ML estimates for known or invented materials (not simulated directly):

Formula  Symmetry  Case  Theory  Remark  Result
bilayer ZnC4H2O4(H2O)2  -  -  ML-r²SCAN+rVV10  this method failed a lab check  separation energy per unit area 0.621 J m⁻²
1L ZrSe3/Zr (0001)  -  -  ML-r²SCAN+rVV10 with HSE06 band edges  this method failed a lab check  n-type Schottky barrier height 0.07 eV
YPaZr2O8  I-4, tetragonal  -  ML-r2SCAN meta-GGA  -  static dielectric constant κ 36.2
BaVMoO6  P42nm, tetragonal  -  ML-HSE06 hybrid DFT  -  ε∞ 4.81
MgSiF6  P-31c  -  ML-r2SCAN meta-GGA  without LO-TO splitting  ω_max(Γ) 768 cm⁻¹
amorphous Mg0.53B0.3Co0.11P0.06  -  -  ML-r2SCAN meta-GGA  a learned potential made the glass  mass density ρm 2.62 g/cc
monoclinic Bi2Ti4O11 (100) covered by orthorhombic Cu2ZnSiS4 (010)  -  -  ML-r²SCAN+rVV10  this method failed a lab check  work of separation per unit area 0.38 J m⁻²
amorphous Se0.48Sb0.41Ta0.11  -  -  ML-r²SCAN+rVV10  a learned potential made the glass  formation energy -0.27 eV per atom
Ag2BeGeS4 (100) surface  I-4, tetragonal  from the bulk band edges  ML-r2SCAN meta-GGA  -  ionization potential (IP) 6.58 eV
Rb6Fe2Ga  Immm, orthorhombic  -  ML-r2SCAN meta-GGA  -  estimated band gap 0.00 eV
Mn4Te3Se  P-31m, trigonal  O_Te  ML-DD-RSH-CAM  further charges may be stable  ε(+1/0) − Ev 0.01 eV
Ta2W2O11  C2/m, monoclinic  -  ML-HSE06 hybrid DFT  -  estimated band gap 3.46 eV
SnGeClF3  P213  -  ML-HSE06 hybrid DFT  -  estimated band gap 4.92 eV
BaxSr1−xHfO3 (x = 0.5)/CaZrxTi1−xO3 (x = 0.5) heterojunction on BaSn0.5Ti0.5O3(001)  -  -  an ML model of a dielectric-dependent hybrid + spin-orbit coupling  this method failed a lab check  barrier height for holes going from Ba0.5Sr0.5HfO3 to CaZr0.5Ti0.5O3 -0.25 eV
tetragonal GdVO4 (110) covered by orthorhombic SiSe2 (110)  -  -  ML-r²SCAN+rVV10  this method failed a lab check  work of separation per unit area 0.24 J m⁻²
DyV2Cr2Mo4N6  P4/nmm  -  ML-r²SCAN, quasi-harmonic to first order  -  r²SCAN orientation-averaged coefficient of linear thermal expansion at 300 K 6.3 10⁻⁶/K
P63/mmc LiO(0001) on R-3m B6As(0001), fit 2  -  -  ML-r²SCAN+rVV10 with HSE06 band edges  -  barrier height for holes going from LiO to B6As 1.01 eV
K2SnO2(NH2)2  P-1, triclinic  -  ML-HSE06 hybrid DFT  -  ε∞ 2.69
P6222 NbGe2(0001) on F-43m GaAs(111)B  -  -  ML-r²SCAN+rVV10  this method failed a lab check  work of separation per unit area 1.96 J m⁻²
BiScWO6 (11-24) surface  P-31c, trigonal  from the bulk band edges  ML-HSE06 hybrid DFT  -  ionization potential (IP) 6.54 eV
O2ZnSi2  P4/mbm  (301) surface  ML-r2SCAN meta-GGA  -  surface energy per unit area 0.57 J m⁻²
TiNi2Ga on 4H-SiC(0001)  -  -  ML-r2SCAN meta-GGA  -  interfacial energy σ 1.73 J m⁻²
NdCr3FeO11  P21, monoclinic  -  ML-r²SCAN+U and PBEsol+U  -  ε∞ 5.46
amorphous Al0.82Mg0.18O1.41  -  -  ML-r2SCAN meta-GGA  a learned potential made the glass  static dielectric constant ε0 8.6